Surrogate-model predictions

{"formula": "polar orthorhombic hafnium dioxide", "case": "migration of the I_O–Vac_O pair, 1+ charge state", "xc": "ML-predicted HSE06", "migration barrier [eV]": 3.46}